Machine-learning estimates, not calculations

hexagonal Ta<sub>4</sub>AlC<sub>3</sub> (0001) covered by rhombohedral B<sub>13</sub>C<sub>2</sub> (0001) | surrogate r2SCAN+rVV10 | work of separation: 5.3 J/m²